# Values estimated by a neural network for real and hypothetical materials (not simulated directly)

β-Ga₁.₂₅Al₀.₇₅O₃/β-Ga₀.₅Al₁.₅O₃ heterojunction, pseudomorphic on β-Al₀.₂₅In₀.₂₅Ga₁.₅O₃(2̄01) / an ML model of a dielectric-dependent hybrid with spin–orbit coupling (remark: this method failed a lab check) / hole barrier from the first layer into the second: 0.3 eV
non-crystalline Fe$_{59}$Si$_{24}$Zr$_{17}$ / ML-r²SCAN (remark: a learned potential made the glass) / density: 6.7 g/cm³
Ca₂ZnUO₆ (space group Fm3̄m, #225), Zn diffusing interstitially, ion charge: 2, path: the easiest / ML-HSE06 on a learned potential's paths / migration barrier: 0.4 eV
melt-quenched amorphous Al₀.₇₃Ti₀.₂₂Hf₀.₀₅O₁.₆₄ / ML-r²SCAN (remark: a learned potential made the glass) / static dielectric constant: 13
melt-quenched amorphous Si₀.₅₈Y₀.₂₃La₀.₁₉O₁.₇₉ / an ML model of a learned potential / density: 3.8 g/cm³
MgSb₂O₆(100) covered by TaS₂(0001) / ML-r2SCAN+rVV10 with HSE06 band edges (remark: this method failed a lab check) / electron barrier: 0.3 eV
CsReBr₆ (space group C2/c, #15), (101) surface plane / ML-r2SCAN+rVV10 / surface energy: 0.2 J/m²
Ag(111)/Ta₂C(0001) interface / ML-r2SCAN+rVV10 (remark: this method failed a lab check) / work of separation: 3.3 J/m²
Na₂LiNi₃P₃S₁₂ (space group P1, #1) / ML-r2SCAN+U / mean electron effective mass: 4 electron masses
MoC(112̄0)/PbSe(100) interface / ML-r2SCAN+rVV10 (remark: this method failed a lab check) / work of separation: 1.8 J/m²
BaHfN₂(001)/orthorhombic BaTiO₃(100) stack / ML-r2SCAN+rVV10 with HSE06 band edges / valence offset (film less substrate): 1.4 eV
Sr3Zn27Co6Ni5Au3 (space group P6/mmm), (10-10) surface / ML-r²SCAN / work function: 3.7 eV
WTa₂B₄ (space group Immm, #71) / ML-r2SCAN+rVV10 / formation energy: -0.7 eV per atom
TaRu(111)/BaAl₂O₄(0001) interface / ML-r2SCAN+rVV10 (remark: this method failed a lab check) / work of separation: 2.7 J/m²
EuAl (space group Pm3̄m, #221), (100) surface plane / ML-r²SCAN / work function: 3.3 eV
Y₄ZnN₃ (space group P6₃/mmc, #194), (0001) surface plane / ML-r²SCAN / work function: 4.0 eV
Mo(Cl) alloy at 650 K / ML-r²SCAN / free energy of segregation to grain boundaries: -2.2 eV
Li₈P₂Te (space group I4₁md, #109), point defect Te_P / ML-r2SCAN with HSE06 band edges (remark: further charges may be stable) / transition level above valence band (+1/0): 2.4 eV
a-SiO₂/(Th,Bi)O_x/a-HfO₂ (Th:Bi = 75:25 in the interlayer) / ML-r²SCAN (remark: a learned potential made the glass; this method failed a lab check; the HfO2 is largely crystalline) / threshold shift: -0.51 V
3C-SiC(110) contacted by ScSe / ML-r2SCAN with HSE06 band edges (remark: this method failed a lab check) / electron barrier: 0.8 eV
indium gallium zinc oxide (ZnInGaO₄) (space group R3m, #160), point defect Si_O, at the chemical potential limit most favorable to the defect / ML-r2SCAN with HSE06 band edges (remark: further charges may be stable) / formation energy with Fermi level in mid gap: 2.9 eV
largely disordered HfPt/a-HfO₂ / ML-r²SCAN (remark: a learned potential made the glass; this method failed a lab check) / effective work function: 3.6 eV
melt-quenched amorphous silicon titanium boron oxynitride (Ti/(Si+Ti+B) = 0.41, B/(Si+Ti+B) = 0.07, N/(N+O) = 0.5) / ML-r2SCAN+rVV10 (remark: a learned potential made the glass) / Young's modulus: 140 GPa
MgCuP (space group Pnma, #62), point defect Ni_Mg / ML-DD-RSH-CAM (remark: further charges may be stable) / transition level above valence band (0/-1): 0.1 eV